These calculated values have been blurred a little, so none is exact

α-Al2O3 [R-3c], Hf on Al's site next to La on Al's site
functional: approximate HSE
binding energy (positive if they attract) (Fermi level at mid-gap): 0.76 eV